Ga2SiO4F2 (Pnma), calculated at 300 K / ML-DFT (r2SCAN) / isotope-pure lattice thermal conductivity (LTC): 12.7 W/mK
ordered Cs0.5K0.3Rb0.2InSb4 (Pmn21), calculated at 300 K / ML-DFT (r2SCAN) / isotope-pure lattice thermal conductivity (LTC): 0.46 W/mK
CrVO4 (C2/m), at 300 K / ML-DFT (r2SCAN) / isotope-pure lattice thermal conductivity (LTC): 10.3 W/mK
La3Tb3Cr2S6O6 (P4/m), temperature: 300 / ML-r2SCAN+rVV10 / average LTC at room temperature excluding isotope scattering, from r2SCAN Boltzmann transport calculations: 3.6 W/mK
Ga2K2Se3 (C2/m), calculated at 300 K / ML-r2SCAN+rVV10 / isotope-pure lattice thermal conductivity (LTC): 1.70 W/mK
LaPtSbO6 (P312), at 300 K / ML-DFT (r2SCAN) / isotope-pure lattice thermal conductivity (LTC): 8.9 W/mK
MnZnSe2 (P3m1) / ML-DFT (r2SCAN) / average LTC at room temperature excluding isotope scattering, from r2SCAN Boltzmann transport calculations: 11.6 W/mK
LiScP2O7 (P-1), temperature: 300 / ML-DFT (r2SCAN) / average LTC at room temperature excluding isotope scattering, from r2SCAN Boltzmann transport calculations: 3.4 W/mK
Ho4B4O11F2 (C2/c), calculated at 300 K / ML-DFT (r2SCAN) / isotope-pure lattice thermal conductivity (LTC): 2.79 W/mK
BaTe2O5 (P21/c) / ML-DFT (r2SCAN) / average LTC at room temperature excluding isotope scattering, from r2SCAN Boltzmann transport calculations: 0.99 W/mK
cubic double perovskite cesium silver antimony iodide / ML-r2SCAN+rVV10 / average LTC at room temperature excluding isotope scattering, from r2SCAN Boltzmann transport calculations: 0.38 W/mK
AlLi3As2 (I-42d), calculated at 300 K / ML-r2SCAN+rVV10 / isotope-pure lattice thermal conductivity (LTC): 4.6 W/mK
ZrBa4Se6 (R-3c) / ML-DFT (r2SCAN) / average LTC at room temperature excluding isotope scattering, from r2SCAN Boltzmann transport calculations: 1.08 W/mK
PtMnI4 (R-3), calculated at 300 K / ML-r2SCAN+U+rVV10 / isotope-pure lattice thermal conductivity (LTC): 1.06 W/mK
WV2Rb2TeO12 (C2), calculated at 300 K / ML-r2SCAN+U / isotope-pure lattice thermal conductivity (LTC): 1.28 W/mK
SnZnRb2Te4 (Fddd), temperature: 300 / ML-r2SCAN+rVV10 / average LTC at room temperature excluding isotope scattering, from r2SCAN Boltzmann transport calculations: 0.42 W/mK
Mg2CoH5 (P4/nmm), at 300 K / ML-r2SCAN+rVV10 / isotope-pure lattice thermal conductivity (LTC): 9.0 W/mK
MgBe4Cd3Te8 (P-1), temperature: 300 / ML-r2SCAN+rVV10 / average LTC at room temperature excluding isotope scattering, from r2SCAN Boltzmann transport calculations: 5.3 W/mK
ZrNa2Se3 (C2/m), calculated at 300 K / ML-DFT (r2SCAN) / isotope-pure lattice thermal conductivity (LTC): 1.65 W/mK
SnIn2O4 (Fd-3m), calculated at 300 K / ML-DFT (r2SCAN) / isotope-pure lattice thermal conductivity (LTC): 6.8 W/mK
In7Ir9S24 (R3), temperature: 300 / ML-r2SCAN+rVV10 / average LTC at room temperature excluding isotope scattering, from r2SCAN Boltzmann transport calculations: 6.8 W/mK
RbC4O2Br2H3S (C2/m), calculated at 300 K / ML-DFT (r2SCAN) / isotope-pure lattice thermal conductivity (LTC): 0.86 W/mK
CsCoPdF6 (P4322), at 300 K / ML-r2SCAN+U / isotope-pure lattice thermal conductivity (LTC): 0.96 W/mK
silver indium tungstate (P2/c), temperature: 300 / ML-DFT (r2SCAN) / average LTC at room temperature excluding isotope scattering, from r2SCAN Boltzmann transport calculations: 2.33 W/mK